Surrogate-model predictions

α-Al2O3 (R-3c), complex of one S atom in place of a host O atom and the O_i defect at nearest-neighbour separation | estimated HSE06 | neutral binding energy 0.92 eV